Machine-learning estimates, not calculations

monoclinic HfO$_{2}$, (Mg$_\text{Hf}$ + Fe$_\text{Hf}$) complex
functional: estimated HSE06
remark: shallow levels aren't counted
(+1/0) thermodynamic transition level below the conduction band edge: 5.09 eV